Values estimated by a neural network for real and hypothetical materials (not calculations):

B6BeSiZr4 (P21, no. 4) by ML-r2SCAN → shear elastic modulus 196 GPa
titanium tungsten carbide Ti5WC5 (C2/m, no. 12) by ML-r2SCAN → bulk resistivity at room temperature 35.2 micro-ohm cm
terbium iridium silicide TbIr2Si2 (Pnma, no. 62), (001) slab by ML-r2SCAN → work function Φ 3.77 eV
titanium beryllium aluminum carbide Ti15Be2Al5C3 (Cmcm, no. 63) by ML-r2SCAN → ħω_p 1.92 eV
Ca5Ti intermetallic (Pmma, no. 51) by ML-r2SCAN → E_f 0.13 eV/atom
Co5Hf3 intermetallic (Pn-3m, no. 224) by ML-r2SCAN → E_f -0.24 eV/atom
AgAsO5Sn (C2/c, no. 15), F substitutional on O by ML-DD-RSH-CAM (remark: further charges may be stable) → trap level E_t − E_v (0/+1) 3.42 eV
Si1−xGex (x = 0.71875)–Ga heterointerface (substrate: Si0.25Ge0.75(001)) by ML-HSE06 with spin–orbit coupling (remark: this method failed a lab check) → conduction band offset of Ga with respect to Si0.28125Ge0.71875 0.01 eV
barium lanthanum silver selenide Ba2LaAgSe4 (P2/m, no. 10), (001) slab, from the bulk band edges by ML-HSE06 → ionization potential (IP) 4.16 eV
Si(100)–ZrW2 interface, with Mo segregation by ML-r2SCAN with HSE06 band edges (remark: this method failed a lab check) → Schottky barrier to the conduction band 0.34 eV
a-In0.09Ge0.1Sb0.36S0.45 by ML-r2SCAN with HSE06's shift (remark: a learned potential made the glass; this method failed a lab check) → predicted optical gap E_opt from Tauc extrapolation 0.65 eV
β-Ga2O3(001)–Os interface by ML-r2SCAN → specific interfacial energy 3.37 J/m^2
Sc3Si2N4 (C2/m) by ML-r2SCAN → shear elastic modulus 123 GPa
CoLu2PS4 (Cm, no. 8) by ML-r2SCAN+rVV10 (remark: without LO-TO splitting) → highest phonon wavenumber at q = 0 (without LO–TO splitting) 486 1/cm
gold aluminum telluride AuAlTe2 (Pccm, no. 49), H in an interstitial position by an ML model of the study of a defect (r2SCAN+rVV10, against HSE06's band edges) (remark: further charges may be stable) → formation energy of the defect with the Fermi level at mid-gap, under growth conditions that favour it 1.43 eV
aluminum titanium nitride AlTi3N5 (Pbam, no. 55) by ML-r2SCAN → predicted energy gap 0.00 eV
Nd8Ga6SiGe2O27 (P3), (10-11) surface, from the bulk band edges by ML-HSE06 (remark: 4f levels left out) → ionization potential (IP) 7.32 eV
(Mo,Lu)O_x-inserted amorphous SiO2/HfO2 (inserted cations: 75% Mo, 25% Lu) by ML-r2SCAN (remark: a learned potential made the glass; this method failed a lab check; the HfO2 is largely crystalline) → threshold voltage shift -0.166 V
BaMgF4(010) [Cmc21]/NaCl(100) [Fm-3m] heterojunction by ML-r2SCAN+rVV10 with HSE06 band edges → valence band offset of BaMgF4 with respect to NaCl -2.55 eV
Co2CuAl intermetallic (I4/mmm, no. 139) by ML-r2SCAN → predicted energy gap 0.00 eV
AlAs(001)–VRh3 interface by ML-r2SCAN → specific interfacial energy 0.40 J/m^2
C12H19Zr3O5 (C2, no. 5) by ML-r2SCAN+rVV10 → m_h* 10.3 m₀
a-Si0.73La0.17Ti0.1O1.915 by ML-r2SCAN+rVV10 (remark: a learned potential made the glass) → volumetric mass density 3.17 g/cm^3
TaVMn2 (Fm-3m), (110) surface by ML-LDA → work function Φ 5.03 eV